Estimated by a model fitted to DFT

ML-predicted HSE06 gives the first-neighbour pair formed by an interstitial Fe atom and O substituting for C in 3C-SiC (remark: shallow levels aren't counted) a ε(+2/+1) referenced to the valence band edge of 1.42 eV.

ML-estimated HSE06 gives sulfur in place of one nitrogen atom next to a vacant nitrogen site in β-Si3N4 (remark: shallow levels aren't counted) a transition level above valence band (-2/-3) of 5.51 eV.